Learned estimates of DFT results.

CsNa2SbSe4(100) surface in I-42m, tetragonal / ML-r²SCAN+rVV10 / ionization potential (IP) 5.96 eV